Compound; Space group; Functional; Result
K₂Ca₄UGe₄O₁₆; P1̄, No. 2; ML-r2SCAN shifted to the HSE06 gap; 589 nm absorption coefficient due to k-conserving transitions 0.0 per μm
ZnInGe; R3̄m, No. 166; ML-r2SCAN; visible light transmittance of a 10 nm film 10.9 %